formula; symmetry; system; theory; remark; result
Ni₂RhAu₂Al₅; R3̄m; -; ML-r2SCAN meta-GGA; -; bulk modulus 164 GPa
TaW₅Ru₆; Immm; -; ML-r2SCAN meta-GGA; -; ħω_p 4.42 eV
BaYCuSe₃; Cmcm; N-for-Se substitution; ML-r2SCAN+rVV10 with HSE06 band edges; further charges may be stable; acceptor level (0/−1) above E_v 0.17 eV
TiZr₂C₃; P3̄m1; -; ML-r2SCAN meta-GGA; -; ρ(300 K) 16.5 uOhm cm
Si₃Sb₂O₉; P6₃/m; -; ML-r2SCAN meta-GGA; -; predicted band gap 4.55 eV
TiNiB₄; P6/mmm; -; ML-r2SCAN meta-GGA; -; ħω_p 3.32 eV
ZrNbPt6; P4/mmm; -; ML-r2SCAN meta-GGA; -; ħω_p 3.01 eV
interface of Al₀.₅₆₂₅Ga₀.₄₃₇₅As₀.₄₃₇₅Sb₀.₅₆₂₅ with InSb₀.₀₆₂₅As₀.₉₃₇₅ (substrate: InP(001)); -; -; ML-HSE06 with spin–orbit coupling; this method failed a lab check; CBM of InAs₀.₉₃₇₅Sb₀.₀₆₂₅ relative to Al₀.₅₆₂₅Ga₀.₄₃₇₅As₀.₄₃₇₅Sb₀.₅₆₂₅ -1.21 eV
Mg₈MnGa₄Sn₇; P2/m; -; ML-r2SCAN meta-GGA; -; modulus of elasticity in shear 20.0 GPa
(101) ordered ScGa₀.₅Al₀.₅ surface; P4/mmm; -; ML-r2SCAN meta-GGA; -; E_surf 1.46 J/m2
GaBrCl6; P21; -; ML-HSE06 hybrid DFT; -; predicted band gap 3.66 eV
(110) CsSmMgSe₃ surface; Cmcm; -; ML-r2SCAN meta-GGA; -; E_surf 0.37 J/m2
AgTa0.75Sb0.25O3/CaZr0.5Ge0.5O3 on PrScO3(001); -; -; an ML model of a dielectric-dependent hybrid with spin–orbit coupling; this method failed a lab check; VBM of AgTa₀.₇₅Sb₀.₂₅O₃ relative to CaZr₀.₅Ge₀.₅O₃ 0.83 eV
La₉ScAl₄S₂₁; R3; vacancy on the Sc sublattice; ML-HSE06 hybrid DFT; further charges may be stable; acceptor level (0/−1) above E_v 0.93 eV
CeY₈In₆Te₁₈S₂; P4/mmm; -; ML-r2SCAN meta-GGA; -; bulk modulus 45.7 GPa
Mg4Tl2Ag9Ge12; Amm2; -; ML-r2SCAN meta-GGA; -; ħω_p 3.78 eV